ML estimates for materials that may not exist (not calculations).

La2Ir4ScGe3 [P-4m2]; ML-DFT-r2SCAN; minimum Drude plasma frequency over polarization directions: 2.77 eV
Zn11InHf [I4/m]; ML-DFT-r2SCAN; lowest-energy plasmon: 12.9 eV